Surrogate-model predictions

Within surrogate r2SCAN+rVV10, ZrPtGe (001) (Pnma) deposited on ZnF2 (110) (P42/mnm) (remark: this method failed a lab check: work of separation) is found to have a work of separation of 1.37 J/m².

Within surrogate r2SCAN+rVV10, ZrAl3 (001) (I4/mmm) deposited on TaRu (101) (P4/mmm) is found to have a work of separation of 3.83 J/m².